# ML estimates for real and hypothetical materials (not first-principles results)

crystal & symmetry & functional & remark & result \\
\hline
DyTmZnCu8Pd & Cmmm & ML-r²SCAN & - & average linear thermal expansion coefficient at room temperature 14.5 ×10⁻⁶ K⁻¹ \\
junction between MgxZn1−xO (x = 0.3125) and AlxGa1−xN (x = 0.5), (10−10) orientation, at the in-plane lattice constant of Al0.1875Ga0.8125N & - & ML-HSE06 with spin–orbit coupling & this method failed a lab check & conduction band discontinuity ΔEc (positive if higher in Al0.5Ga0.5N) 0.50 eV \\
InGaP2(001) contacted by Pd5In3 & - & ML-r²SCAN & - & interface energy 0.73 J/m2 \\
Lu5Fe2O12 & C2 & ML-HSE06 & - & high-frequency relative permittivity 5.56 \\
Bi3Te4Br(11-2) slab & C2/m & ML-r²SCAN & - & ionization potential (IP) 5.41 eV \\
K2ZrS3 & P2_1/m & ML-HSE06 & - & estimated Eg 2.56 eV \\
NaScGaHf2N5 & R3m & ML-r²SCAN & - & estimated Eg 1.20 eV \\
Zr6ZnSn & P6_3/mmc & ML-r2SCAN, quasi-harmonic to first order & - & mean linear thermal expansion coefficient at room temperature from r2SCAN 8.8 ×10⁻⁶ K⁻¹ \\
Cmcm CaPtO3(110) covered by Im-3m Ta(110) & - & ML-r2SCAN+rVV10 with HSE06 band edges & this method failed a lab check & electron injection barrier 1.93 eV \\
LiCa7In2CuAg5 & R-3 & ML-PBEsol with spin–orbit coupling & - & room-temperature resistivity 40.8 uOhm cm \\
Fddd Ag2SO4(111) covered by P6_422 TaSi2(10-10) & - & ML-r2SCAN+rVV10 with HSE06 band edges & this method failed a lab check & electron injection barrier 0.68 eV \\
KTa3O8(001) slab & P2_1/c & ML-r²SCAN & - & ionization potential (IP) 7.41 eV \\